Estimates, from a fitted model

# ML-estimated formation enthalpy [eV/atom]; ML-estimated highest phonon frequency [cm⁻¹]; ML-estimated volume per atom [Å³]; ML-estimated Young's modulus [gigapascals]
Al2FePb: -0.10, 360, 17.3, 101
Br8PtSi: -0.60, 460, 32, 15.4
F5Na2: -1.7, 640, 13.0, 29.2
B4Be2GeO10: -2.7, 1300, 8.9, 223
Bi3Fe: 0.10, 150, 26, 53
CF6Zn: -2.3, 1200, 11.9, 41.7
Cl7Fe2GdSe: -1.5, 380, 25, 27.3
chromium monoxide: -1.9, 430, 10.3, 161
Pb3Pd2: -0.29, 150, 22, 62
CuPdO3 [R-3c]: -0.55, 610, 10.4, 156
cubic Pr4Si3 [I-43d]: -0.76, 290, 27, 85
SrCe0.96Y0.04O2.975: -3.5, 590, 15.7, 146
CEu: -0.28, 720, 21, 68
CsTl: -0.28, 80, 44, 16.2
tetragonal GePd2 [I4/mmm]: -0.53, 250, 14.7, 120
Rb2Sm: 0.12, 120, 68, 5.1
SiZn2: -0.06, 260, 17.4, 125
Mg3Co: -0.01, 310, 18.5, 79
cubic Rh2SbSi [Fm-3m]: -0.60, 360, 15.2, 170
BaCdSi: -0.39, 260, 29, 65
CaRh3Si4: -0.79, 440, 15.4, 209
EuKO2: -2.8, 450, 16.8, 106
Cl6GdLiRb2: -2.4, 280, 28, 28.6
GaO3Tm: -3.1, 700, 11.7, 226